Rough figures, taken from calculations and perturbed at random

approximate HSE06 run on Ge-I, complex of a N_Ge substitution and an oxygen atom at an interstitial site finished: binding energy in the neutral charge state = 1.19 eV